Formula; Space group; System; Functional; Remark; Result
CaAg2HfO4; C2/m; -; ML-DFT (r2SCAN); -; valence-band hole effective mass 1.8 mₑ
Hf; P63/mmc; dilute Ge solute; ML-DFT (r2SCAN); -; enthalpy of dissolution of the solute from its elemental form -0.6 eV
interface of Hg0.25Mg0.75Se0.6875Te0.3125 with Al0.75Ga0.25As0.5625Sb0.4375, coherently strained to (001)-oriented ZnTe; -; -; ML-HSE06+SOC; this method failed a lab check; conduction band offset ΔEc (positive if lower in Hg0.25Mg0.75Se0.6875Te0.3125) 0.5 eV
Br6 Ca3 Li2 S1; #65; -; ML-r2SCAN+rVV10; -; formation energy from the elements -2.2 eV/atom
a-Te65Ge25In10; -; -; ML-r2SCAN+rVV10; a learned potential made the glass; material density 5.6 g/cm³
Hf1 O6 Se2(10-2) surface; #14; -; ML-DFT (r2SCAN); -; surface energy σ 0.6 J/m²
Cd2 Mo6 O17 V2; #65; -; ML-r2SCAN+U; -; formation energy from the elements -2.0 eV/atom
cubic LaSe (100)/cubic PbSe (100) interface; -; -; ML-r2SCAN+rVV10 with HSE06 band edges; this method failed a lab check; φBn -0.7 eV